Rough figures, taken from calculations and perturbed at random.

Question: For Hf_i diffusion in rutile GeO2 (+2 charge state) (remark: At the lowest form or the saddle a carrier is only weakly bound, and spreads over much of the supercell), what is the migration barrier (within the (0 0 1) plane) in approximate r2SCAN meta-GGA? Answer: about 2.69 eV.
For Sn substituting for Ge or Si at the Si0.5Ge0.5/Si(111) heterointerface (1.95×10¹⁴ per cm²) (remark: the alloy is an ordered stand-in), the approximate r2SCAN meta-GGA energy relative to the main interface site (in place of Si, in the sixth atomic layer of Si) is about 0.0 eV.
Approximate HSE06 hybrid DFT binding energy (positive if they attract) (between neutral defects) for C on N's site next to interstitial F in wurtzite GaN (P63mc) (remark: C_N–F_i can rearrange into a lower defect; F_i can rearrange into a lower defect): 2.2 eV.
With approximate r²SCAN+rVV10 with HSE06 band edges, the hole barrier for Pm-3m LaPb3(111) on P-3m1 BaMg2As2(0001) (remark: this method failed a lab check: a barrier's change between two metals on one substrate) is about 0.86 eV.
Entry for CuZn/Ge(111) (remark: this method failed its lab check): approximate r²SCAN with HSE06 band edges electron barrier = 0.4 eV.
We consider the Zr_In-Ge_In complex in bixbyite In2O3, for which the approximate HSE06 hybrid DFT binding energy (positive if they attract) (between neutral defects) is about -0.63 eV.
At the approximate r²SCAN+rVV10 with HSE06 band edges level, the conduction offset (film less substrate) for the orthorhombic Al2TiO5(010)/rhombohedral InSe(0001) heterointerface is 0.01 eV.
The value we adopt for the approximate r2SCAN meta-GGA migration barrier (in all three dimensions) of diffusion of the Mg_Pt-V_Pt complex in fcc Pt is about 0.68 eV.
For the interface of Cd0.375Hg0.625Se with Hg0.1875Zn0.8125S0.0625Te0.9375, coherently strained to (001)-oriented Zn0.1875Cd0.8125Se, the approximate HSE06 + SOC hole barrier from the first layer into the second is -0.40 eV.
Approximate HSE06 hybrid DFT puts the energy relative to the main interface site (as an interstitial, in the interior of InP) for the fluorine interstitial at the interface between In0.5Ga0.5As and the InP(001) substrate (1.43×10¹⁴ per cm²) at 0.25 eV.
Note that the approximate HSE06 hybrid DFT segregation energy (from the interior of Si) for Sb in place of Ge or Si at the interface of Si0.5Ge0.5 on Si(110) (1.19×10¹⁴ per cm²) (remark: the alloy is an ordered stand-in) is 0.1 eV.
Approximate r2SCAN meta-GGA predicts the shift of the band offsets (In0.5Al0.5As less InP) for N incorporated on As or P sites at the In0.5Al0.5As/InP(001) heterojunction interface (0.72×10¹⁴ per cm²) to be 0.0 eV.
Note that the approximate r2SCAN meta-GGA free energy of segregation to grain boundaries for palladium containing dissolved hafnium at 900 kelvin is 0.06 eV.
